Values estimated by a neural network for real and hypothetical materials (not first-principles results):

When SrLa4MgGa2Cu2 (Cmcm) is calculated with ML-r2SCAN, the width of hyperbolic range is 0.000 eV.
When Ba2Sr2TiAl3Au8 (R-3m) is calculated with ML-r2SCAN, the width of hyperbolic range is 0.000 eV.
We ran ML-r²SCAN+rVV10 on Mg3Nb2Ga15As6Pt (P-1) and found that its width of hyperbolic range is 0.000 eV.
When CoAu5Pd2 (Immm) is calculated with ML-r2SCAN, the width of hyperbolic range is 0.000 eV.
When Mg3Pt8Ag (R3m) is calculated with ML-r2SCAN, the width of hyperbolic range is 0.000 eV.
When MgTiRh (P4/nmm) is calculated with ML-r2SCAN, the width of hyperbolic range is 0.000 eV.
We ran ML-r2SCAN on La2PdAl3Zn4 (P-4m2) and found that its width of hyperbolic range is 0.000 eV.
We ran ML-r2SCAN on YInAl2 (P4/mmm) and found that its width of hyperbolic range is 0.000 eV.
We ran ML-r2SCAN on YCuSr2 (P2_1/m) and found that its width of hyperbolic range is 0.000 eV.
We ran ML-r2SCAN on Y2Co6CuSi2PtAu8 (P-4m2) and found that its width of hyperbolic range is 0.000 eV.
When PtSiSb2 (Pmn2_1) is calculated with ML-r²SCAN+rVV10, the width of hyperbolic range is 0.000 eV.
We ran ML-r2SCAN on Ba10Ga15Cu8Ge5Pt12 (I4mm) and found that its width of hyperbolic range is 0.000 eV.
We ran ML-r2SCAN on In6AsO12 (R-3) and found that its width of hyperbolic range is 0.000 eV.
When BaRhInSn (R3m) is calculated with ML-r2SCAN, the width of hyperbolic range is 0.000 eV.
We ran ML-r2SCAN on Ge3B (P-4m2) and found that its width of hyperbolic range is 0.091 eV.
We ran ML-r2SCAN on In4AuSbC2 (P-6m2) and found that its width of hyperbolic range is 0.002 eV.